# Output of a DFT surrogate for materials that may not exist

| formula | space group | functional | max. phonon frequency [cm⁻¹] |
|---|---|---|---|
| Pd3Sn | Pm-3m | ML-r²SCAN | 203 |